Calculated results with some random noise added

We ran approximate HSE06 on a tin substitutional on gallium adjacent to a carbon substitutional on nitrogen in alpha-GaN and found that its complex binding energy (neutral pair from neutral constituents, positive if bound) is 3.39 eV.
When F on O's site next to Mg on Hf's site in HfO2 (Pca21) is calculated with approximate HSE06 (remark: the host may rearrange around Mg_Hf(0)), the complex binding energy (neutral pair from neutral constituents, positive if bound) is 5.32 eV.
When Sn on Ge's site next to a vacancy of Ge in zinc-blende SiGe (F-43m) (an ordered alloy) is calculated with approximate HSE06 (remark: Sn_Ge–v_Ge(-2) can rearrange into a lower defect; Sn_Ge(0) can rearrange into a lower defect; v_Ge(-3) can rearrange into a lower defect), the complex binding energy (E_F at the CBM, positive if bound) is 0.4 eV.
When a hafnium substitutional on aluminum adjacent to a calcium substitutional on aluminum in alpha-Al2O3 is calculated with approximate HSE06, the complex binding energy (Ca_Al[0] + Hf_Al[+] -> (Ca_Al–Hf_Al)[+], positive if bound) is 0.37 eV.